{"formula": "Hf9Th6GaCo", "sg": "P1", "xc": "ML-PBEsol", "G [GPa]": 39}